# A fitted model's guesses for real and hypothetical materials (not calculations)

We ran ML-DFT-r2SCAN on the LaPt2As2(001) surface in P4/nmm, tetragonal and found that its WF is 4.53 eV.

When Y3Mg3IrPtCu in P-6, hexagonal is calculated with ML-DFT-r2SCAN, the bulk modulus is 81 GPa.

When SrZn15SeS15 in Pmn2_1, orthorhombic is calculated with ML-DFT-HSE06, the estimated energy gap is 3.15 eV.

When a V_Fe⁰ center in Fe8Pt2Au in C2/m, monoclinic (Fe-rich limit) is calculated with ML-DFT-r2SCAN, the E_form is 1.27 eV.

We ran ML-DFT-r2SCAN on the Nb6CuIr(211) surface in Pm-3, cubic and found that its WF is 3.95 eV.

We ran ML-r2SCAN+rVV10 on MnCoAsF in P2_1/c, monoclinic and found that its formation energy from the elements is -1.10 eV/atom.

We ran ML-DFT-r2SCAN on Hf2Al3AsPd7 in Cmm2, orthorhombic and found that its Drude plasma energy ħΩ_p is 3.14 eV.

We ran ML-r2SCAN+rVV10 with HSE06 band edges on Os(0001) deposited on rutile-structured TiO2(100) and found that its n-SBH is 0.60 eV.